formula, theory, remark, conduction band discontinuity ΔE_c (positive if higher in Zn0.875Mg0.125S0.5Se0.5) [eV]
Zn0.0625Mg0.9375S0.75Se0.25/Zn0.875Mg0.125S0.5Se0.5 on GaAs(001), ML-HSE06+SOC, this method failed a lab check, -0.34